orthorhombic Br1 K3 O4 (space group Pmn2₁, #31) / ML-HSE06 hybrid DFT / predicted band gap 4.45 eV